{"formula": "GdAlF6", "sg": "I4/m", "xc": "ML-r²SCAN", "highest long-wavelength LO phonon frequency ω_LO [1/cm]": 722}
{"formula": "triclinic HgAg₂SiTe₃S", "sg": "P1, triclinic", "xc": "ML-r²SCAN+rVV10", "highest long-wavelength LO phonon frequency ω_LO [1/cm]": 483}
{"formula": "rhombohedral Mg₃ScAs₃", "sg": "R-3, rhombohedral", "xc": "ML-r²SCAN+rVV10", "highest long-wavelength LO phonon frequency ω_LO [1/cm]": 329}
{"formula": "orthorhombic CrSc₂TeO₈", "sg": "Cmmm, orthorhombic", "xc": "ML-r²SCAN", "highest long-wavelength LO phonon frequency ω_LO [1/cm]": 808}
{"formula": "K3AgNi2F9", "sg": "C2/m", "xc": "ML-r²SCAN+U", "highest long-wavelength LO phonon frequency ω_LO [1/cm]": 531}
{"formula": "cubic ordered Al₀.₄₃₇₅In₀.₁₂₅Ga₀.₄₃₇₅P", "sg": "F-43m, cubic", "xc": "ML-r²SCAN", "highest long-wavelength LO phonon frequency ω_LO [1/cm]": 464}
{"formula": "SrSn4(AsO4)6", "sg": "R-3", "xc": "ML-r²SCAN", "highest long-wavelength LO phonon frequency ω_LO [1/cm]": 990}
{"formula": "LaSeF", "sg": "P4/nmm", "xc": "ML-r²SCAN", "highest long-wavelength LO phonon frequency ω_LO [1/cm]": 356}
{"formula": "monoclinic PbB₂O₄", "sg": "C2/m, monoclinic", "xc": "ML-r²SCAN", "highest long-wavelength LO phonon frequency ω_LO [1/cm]": 1367}
{"formula": "tetragonal TiCs₄O₄", "sg": "I-4, tetragonal", "xc": "ML-r²SCAN", "highest long-wavelength LO phonon frequency ω_LO [1/cm]": 742}
{"formula": "AgZr2(PO4)3", "sg": "R-3c", "xc": "ML-r²SCAN", "highest long-wavelength LO phonon frequency ω_LO [1/cm]": 1238}
{"formula": "monoclinic Ni₂O₅As", "sg": "C2/c, monoclinic", "xc": "ML-r²SCAN+U", "highest long-wavelength LO phonon frequency ω_LO [1/cm]": 878}
{"formula": "orthorhombic Ga₅MgTbO₁₀", "sg": "Ibam, orthorhombic", "xc": "ML-r²SCAN", "highest long-wavelength LO phonon frequency ω_LO [1/cm]": 790}
{"formula": "trigonal BaGe₄O₉", "sg": "P321, trigonal", "xc": "ML-r²SCAN", "highest long-wavelength LO phonon frequency ω_LO [1/cm]": 907}
{"formula": "monoclinic TiZr₂S₆", "sg": "C2/m, monoclinic", "xc": "ML-r²SCAN+rVV10", "highest long-wavelength LO phonon frequency ω_LO [1/cm]": 363}
{"formula": "orthorhombic ScAu₂LuSe₂S₂", "sg": "Pmc2₁, orthorhombic", "xc": "ML-r²SCAN", "highest long-wavelength LO phonon frequency ω_LO [1/cm]": 356}